Estimated by a model fitted to DFT

crystal & method & work of separation per unit area [J/m2] \\
\hline
tetragonal Dy$_2$O$_2$Te(101) on orthorhombic Cd$_2$GeAs$_4$(100) & surrogate r²SCAN+rVV10 & 0.7 \\
P63mc CdSe(11-20) on Fm-3m RbI(100) & surrogate r²SCAN+rVV10 & 0.32 \\